## Bi3Al5O12 in Ia-3d, interstitial O, in the growth that favours it most
ML-r2SCAN with HSE06 band edges results
remark: further charges may be stable
formation energy with Fermi level in mid gap: 1.4 eV

## sodium strontium orthoborate in P21/c, H in an interstitial position (H_i)
an ML model of the study of a defect (r2SCAN, against HSE06's band edges) results
remark: further charges may be stable
defect's formation energy in mid-gap, under the growth that favours it: 1.6 eV

## KH2PO3S in Cm, interstitial P, in the growth that favours it most
ML-r2SCAN with HSE06 band edges results
remark: further charges may be stable
formation energy with Fermi level in mid gap: 5.6 eV

## Ba3Al2P4 in C2/c, Be on Al's site
an ML model of the study of a defect (r2SCAN, against HSE06's band edges) results
remark: further charges may be stable
defect's formation energy in mid-gap, under the growth that favours it: 0.5 eV

## W2O3(PO4)2 in Pnma, Mg in an interstitial position (Mg_i), in the growth limit that most favours this defect
ML-r2SCAN with HSE06 band edges results
remark: further charges may be stable
formation energy with Fermi level in mid gap: -1.1 eV

## CdHfF6 in Cmme, Cd self-interstitial (Cd_i), in the growth limit that most favours this defect
ML-r2SCAN with HSE06 band edges results
remark: further charges may be stable
formation energy with Fermi level in mid gap: -1.0 eV

## Na8N2Te in I41md, O on N's site, in the growth that favours it most
ML-r2SCAN with HSE06 band edges results
remark: further charges may be stable
formation energy with Fermi level in mid gap: 0.0 eV

## strontium titanate in Pm-3m, N in an interstitial position (N_i)
an ML model of the study of a defect (r2SCAN, against HSE06's band edges) results
remark: further charges may be stable
defect's formation energy in mid-gap, under the growth that favours it: 5.1 eV

## Ca4SiN4 in P21/c, P in an interstitial position (P_i)
an ML model of the study of a defect (r2SCAN, against HSE06's band edges) results
remark: further charges may be stable
defect's formation energy in mid-gap, under the growth that favours it: 3.0 eV

## Ga2AlN3 in Imm2, F dopant on a N site (F_N), in the growth limit that most favours this defect
ML-r2SCAN with HSE06 band edges results
remark: further charges may be stable
formation energy with Fermi level in mid gap: 2.0 eV

## CaMnSiS4 in I-4, Bi on S's site, in the growth that favours it most
ML-r2SCAN+rVV10 with HSE06 band edges results
remark: further charges may be stable
formation energy with Fermi level in mid gap: 2.1 eV

## Ti6Sn7O26 in P21/c, interstitial Sn, in the growth that favours it most
ML-r2SCAN with HSE06 band edges results
remark: further charges may be stable
formation energy with Fermi level in mid gap: -0.2 eV

## BiInIr2S6 in P21/m, F dopant on a S site (F_S), in the growth limit that most favours this defect
ML-r2SCAN with HSE06 band edges results
remark: further charges may be stable
formation energy with Fermi level in mid gap: 1.3 eV

## Rb8TeSe7O16F8 in P21/m, F self-interstitial (F_i), in the growth limit that most favours this defect
ML-r2SCAN with HSE06 band edges results
remark: further charges may be stable
formation energy with Fermi level in mid gap: 0.5 eV

## Al2Te5 in C2/m, Sb dopant on a Te site (Sb_Te), in the growth limit that most favours this defect
ML-r2SCAN+rVV10 with HSE06 band edges results
remark: further charges may be stable
formation energy with Fermi level in mid gap: 0.7 eV

## lanthanum vanadate in I41/a, O self-interstitial (O_i)
an ML model of the study of a defect (r2SCAN, against HSE06's band edges) results
remark: further charges may be stable
defect's formation energy in mid-gap, under the growth that favours it: 2.4 eV

## BiIn3S4 in Cc, Sn dopant on an In site (Sn_In), in the growth limit that most favours this defect
ML-r2SCAN+rVV10 with HSE06 band edges results
remark: further charges may be stable
formation energy with Fermi level in mid gap: -0.2 eV

## gallium vanadate in P3121, F dopant on an O site (F_O), in the growth limit that most favours this defect
ML-r2SCAN with HSE06 band edges results
remark: further charges may be stable
formation energy with Fermi level in mid gap: 0.4 eV

## Mg3HgS4 in P-43m, Bi dopant on a S site (Bi_S)
an ML model of the study of a defect (r2SCAN, against HSE06's band edges) results
remark: further charges may be stable
defect's formation energy in mid-gap, under the growth that favours it: 3.8 eV

## ZrSnO3 in R-3, Ti dopant on a Zr site (Ti_Zr)
an ML model of the study of a defect (r2SCAN+rVV10, against HSE06's band edges) results
remark: further charges may be stable
defect's formation energy in mid-gap, under the growth that favours it: 0.0 eV

## TeSnO3 in P21/m, Te self-interstitial (Te_i), in the growth limit that most favours this defect
ML-r2SCAN+rVV10 with HSE06 band edges results
remark: further charges may be stable
formation energy with Fermi level in mid gap: 3.0 eV

## Bi2TeSe2 in R-3m, I dopant on a Se site (I_Se), in the growth limit that most favours this defect
ML-r2SCAN+rVV10 with HSE06 band edges results
remark: further charges may be stable
formation energy with Fermi level in mid gap: 0.5 eV

## AlHfTaO6 in P42nm, Hf vacancy, in the growth that favours it most
ML-r2SCAN with HSE06 band edges results
remark: further charges may be stable
formation energy with Fermi level in mid gap: 3.3 eV

## barium titanate in P4mm, N dopant on an O site (N_O)
an ML model of the study of a defect (r2SCAN, against HSE06's band edges) results
remark: further charges may be stable
defect's formation energy in mid-gap, under the growth that favours it: 1.8 eV

## AGGS in I-4, Bi dopant on a Ge site (Bi_Ge), in the growth limit that most favours this defect
ML-r2SCAN with HSE06 band edges results
remark: further charges may be stable
formation energy with Fermi level in mid gap: 1.5 eV

## MoMn2P12 in C2/c, P on Mn's site, in the growth that favours it most
ML-r2SCAN+rVV10 with HSE06 band edges results
remark: further charges may be stable
formation energy with Fermi level in mid gap: 1.6 eV

## AgBeGaTe3 in Cm, H in an interstitial position (H_i)
an ML model of the study of a defect (r2SCAN+rVV10, against HSE06's band edges) results
remark: further charges may be stable
defect's formation energy in mid-gap, under the growth that favours it: 1.5 eV

## Be3Cd2Hg4Te9 in Cc, Be-site vacancy (V_Be), in the growth limit that most favours this defect
ML-r2SCAN with HSE06 band edges results
remark: further charges may be stable
formation energy with Fermi level in mid gap: 0.4 eV

## lead arsenite in P21/c, Sn dopant on an As site (Sn_As)
an ML model of the study of a defect (r2SCAN+rVV10, against HSE06's band edges) results
remark: further charges may be stable
defect's formation energy in mid-gap, under the growth that favours it: 1.3 eV

## indium phosphate in P2/c, P-site vacancy (V_P), in the growth limit that most favours this defect
ML-r2SCAN with HSE06 band edges results
remark: further charges may be stable
formation energy with Fermi level in mid gap: 7.6 eV

## Ir2Cd3H12 in P1, H-site vacancy (V_H), in the growth limit that most favours this defect
ML-r2SCAN with HSE06 band edges results
remark: further charges may be stable
formation energy with Fermi level in mid gap: 0.7 eV

## Pb2Ti3O8 in C2/m, P dopant on an O site (P_O)
an ML model of the study of a defect (r2SCAN+rVV10, against HSE06's band edges) results
remark: further charges may be stable
defect's formation energy in mid-gap, under the growth that favours it: 3.2 eV